Estimated by a model fitted to DFT

* SiC(110) [F-43m]/LaN(100) [Fm-3m] interface: estimated r2SCAN+rVV10 work of separation (WoS) 1.53 J/m²
* La$_{2}$BiO$_{2}$(101) [I4/mmm]/CoGe(110) [C2/m] interface: estimated r2SCAN+rVV10 work of separation (WoS) 1.67 J/m²
* SmRh(111) [Pm-3m]/SrMg$_{2}$Bi$_{2}$(0001) [P-3m1] interface: estimated r2SCAN+rVV10 (remark: this method failed a lab check: work of separation) work of separation (WoS) 2.11 J/m²
* film of Zr(0001) on baddeleyite-type HfO$_{2}$(−111): estimated r2SCAN+rVV10 (remark: this method failed a lab check: a work of adhesion's change between two substrates) interfacial cleavage energy 2.3 J/m²
* P6/mmm ThIr5(10-10) on R-3m Bi2Se3(0001): estimated r2SCAN+rVV10 (remark: this method failed a lab check: work of separation) work of separation (WoS) 1.98 J/m²
* I4/mmm NbGa3(001) on Fm-3m Co2FeSi(100): estimated r2SCAN+rVV10 work of separation (WoS) 4.42 J/m²
* Mo$_{2}$B(101) [I4/mcm]/LaAlO$_{3}$(11-20) [R-3c] interface: estimated r2SCAN+rVV10 (remark: this method failed a lab check: work of separation) work of separation (WoS) 2.22 J/m²
* Cd(0001) [P6$_{3}$/mmc]/RbSmSe$_{2}$(10-14) [R-3m] interface: estimated r2SCAN+rVV10 (remark: this method failed a lab check: work of separation) work of separation (WoS) 0.5 J/m²